Estimates, from a fitted model

GdCo1.4Cu0.6B2C has a room-temperature ML-estimated incompressibility of 173 GPa.